Machine-learning estimates, not calculations

periclase (MgO), complex of substitutional Sn on the Mg sublattice and a Ti atom occupying a Mg site | ML-estimated HSE06 | complex binding energy for total charge 0: 0.37 eV
rutile SnO2 (P42/mnm), nearest-neighbour configuration of a single Zn atom replacing Sn and the Y_Sn substitutional defect | ML-predicted HSE06 | charge-conserving binding energy for Y_Sn(-1) + Zn_Sn(-2) → Y_Sn–Zn_Sn(-3): -0.63 eV
baddeleyite-type HfO2, interstitial Mn next to interstitial N | ML-estimated HSE06 | pair binding energy (Mn_i(+4) + N_i(+2) → Mn_i–N_i(+6)): -1.36 eV
fluorite CeO2, F on O's site next to K on Ce's site | ML-estimated HSE06 | association energy for F_O(+1) + K_Ce(+1) → F_O–K_Ce(+2): 0.37 eV
wurtzite ZnO (P63mc), single Ni interstitial in the first coordination shell of one Nb atom in place of a host Zn atom | estimated HSE06 | binding energy (positive if they attract) (Fermi level at the conduction band's bottom): 0.26 eV
zinc-blende CdTe, Fe substituting for Cd next to a Ga atom occupying a Cd site | ML-HSE06 | binding energy of the neutral pair: 0.09 eV
diamond cubic Si (Fd-3m), Ag_Si-F_i pair | surrogate HSE06 | binding energy (positive if they attract) (Ag_Si(0) + F_i(-1) → Ag_Si–F_i(-1)): 1.09 eV
α-quartz SiO2, Mg atom occupying a Si site next to a Si vacancy | ML-predicted HSE06 | binding energy of the pair in charge state 0: 3.58 eV
cubic BAs, complex of a single Ti atom replacing B and Br substituting for As at nearest-neighbour separation | ML-estimated HSE06 | binding energy for E_F pinned at the conduction band's bottom: 0.94 eV
beta-Ga2O3 (C2/m), La occupying one Ga site immediately neighbouring Mo occupying one Ga site | surrogate HSE06 | energy lowering upon pairing, La_Ga(0) + Mo_Ga(+2) → La_Ga–Mo_Ga(+2): 0.09 eV
alpha-Al2O3, complex of Hf replacing an Al atom and Sr on the Al site | ML-predicted HSE06 | binding energy of the pair in charge state -2: 0.09 eV
bixbyite Y2O3, complex of a single H interstitial and an extra Cl atom between lattice sites at nearest-neighbour separation | surrogate HSE06 | binding energy for all-neutral constituents: 3.3 eV
bulk hexagonal BN, Se-on-N substitution with the H_i defect as its nearest neighbour | ML-predicted HSE06 | binding energy (positive if they attract) (Se_N(+1) + H_i(+1) → Se_N–H_i(+2)): -0.97 eV
β-Si3N4, B_Si substitutional defect adjacent to substitutional Ag on the Si site | ML-predicted HSE06 | pair binding energy at total charge -1: 0.83 eV
fluorite calcium fluoride, vanadium interstitial defect next to silicon substituting for calcium | estimated HSE06 | E_bind (Si_{Ca}^2+ + vanadium_{i}^2+ → (Si_{Ca}-vanadium_{i})^4+, positive means attraction): -0.67 eV
zinc-blende SiGe (F-43m), complex of a B_Si substitution and a zinc atom occupying a silicon site, an ordered alloy | ML-estimated HSE06 | fixed-charge binding energy for B_Si(-1) + Zn_Si(0) → B_Si–Zn_Si(-1): 0.06 eV
HfZrO4 (Pc), vacancy on the Zr sublattice adjacent to a single Zr vacancy, an ordered alloy | ML-estimated HSE06 | binding energy (positive if they attract) (v_Zr(-4) + v_Zr(-4) → v_Zr–v_Zr(-8)): -1.36 eV
4H-SiC (P63mc), Sc on the C sublattice in the first coordination shell of Ag substituting for Si | ML-HSE06 | binding energy (positive if they attract) (Fermi level at the conduction band's bottom): -0.12 eV
zinc-blende InP, Cl_P-La_In pair | ML-HSE06 | equilibrium binding energy at the conduction band's bottom: 0.39 eV
wurtzite AlN, Na_Al-K_i pair | surrogate HSE06 | binding energy of the complex formed via Na_Al(-2) + K_i(+1) → Na_Al–K_i(-1): 1.57 eV
zircon, ZrSiO4, Cl on O's site next to F on O's site | ML-HSE06 | neutral complex dissociation energy: 1.81 eV
α-SnO (P4/nmm), one Zr atom in place of a host Sn atom as a nearest neighbour of the Si-on-Sn substitution | ML-HSE06 | neutral-state association energy: 0.09 eV
hafnon, HfSiO4, nearest-neighbour pair of Ge substituting for Si and a single Br atom replacing O | ML-HSE06 | fixed-charge binding energy for Br_O(+2) + Ge_Si(+1) → Br_O–Ge_Si(+3): 0.21 eV
Si2N2O (Cmc21), La substituting for Si and the Sb-on-Si substitution side by side | surrogate HSE06 | stabilization energy of the pair in La_Si(0) + Sb_Si(+1) → La_Si–Sb_Si(+1): 0.44 eV